Machine-learning estimates, not calculations

With estimated HSE06, we obtain for a defect pair of Na incorporated on the Hf sublattice and Mg incorporated on the Zr sublattice in HfZrO₄ (HZO) in No. 7 (modeled as an ordered alloy) a binding energy of the complex (neutral defects, positive if bound) of 1.41 eV.
Calculations on a defect pair of Ca incorporated on the Zn sublattice and Be incorporated on the Ga sublattice in InGaZnO₄ (IGZO) in No. 10 (modeled as an ordered alloy) with ML-HSE06 yield a binding energy of the complex ((Be(Ga)–Ca(Zn))• from Be(Ga)• + Ca(Zn)×, positive if bound) of 0.53 eV.
With estimated HSE06, we obtain for a defect pair of interstitial O and Fe incorporated on the La sublattice in A-type lanthanum oxide a binding energy of the complex ((Fe(La)–Oᵢ)′′′′′ from Fe(La)′′′ + Oᵢ′′, positive if bound) of -0.25 eV.
With surrogate HSE06, we obtain for migration of the In(C)–V(C) pair in 4H-silicon carbide in No. 186 (singly negative) a migration barrier of 5.09 eV.
With surrogate HSE06, we obtain for a defect pair of Sn incorporated on the Zr sublattice and Si incorporated on the Zr sublattice in monoclinic zirconia a binding energy of the complex ((Si(Zr)–Sn(Zr))′′ from Si(Zr)× + Sn(Zr)′′, positive if bound) of 0.66 eV.
With surrogate HSE06, we obtain for a defect pair of Sc incorporated on the Ga sublattice and Mo incorporated on the Ga sublattice in beta-gallium oxide in No. 12 a binding energy of the complex (Fermi level at the host's own trapped hole's level, positive if bound) of 0 eV.
Calculations on a defect pair of a Hf-on-O antisite and Fe incorporated on the Hf sublattice in baddeleyite-type hafnium oxide with surrogate HSE06 (remark: shallow levels aren't counted) yield a (+3/+2) defect level above the top of the valence band of 2.65 eV.
With ML-predicted HSE06, we obtain for Mg on B's site next to interstitial Cl in h-BN in P63/mmc a binding energy of the complex ((Mg(B)–Clᵢ)× from Mg(B)′ + Clᵢ•, positive if bound) of 2.53 eV.